Surrogate-model predictions

| Formula | Space group | Case | Functional | Result |
|---|---|---|---|---|
| NiSi2 | Fm-3m | Na migration by the vacancy mechanism, fluorite-type, on Ni's site, paired with a vacancy of Ni | ML-predicted r2SCAN | rate-limiting migration barrier 3.49 eV |
| SiC | P63mc | +1 state of Fe_Si bound to a nearest-neighbour Si vacancy, 4H | ML-estimated r2SCAN | migration barrier 4.93 eV |
| Ga2O3 | C2/m | interstitial Bi atom in charge state +5, β-phase | surrogate r2SCAN | migration energy 1.8 eV |
| zinc-blende ZnSe | - | Si on Zn moving with a neighbouring V_Zn [0] | ML-predicted r2SCAN | migration enthalpy 1.84 eV |
| orthorhombic NiSi | - | I_Si-V_Si pair | surrogate r2SCAN | migration barrier 1.9 eV |
| ZnO | - | Zr on the Zn site paired with a Zn vacancy in the 0 charge state, wurtzite | estimated HSE06 | migration enthalpy 1.53 eV |
| GaAs | - | interstitial Mn atom with charge 0, zinc-blende | ML-HSE06 | migration barrier 0.42 eV |
| zinc-blende InP | - | interstitial Pt atoms, q = 0 | surrogate r2SCAN | activation energy for migration 0.74 eV |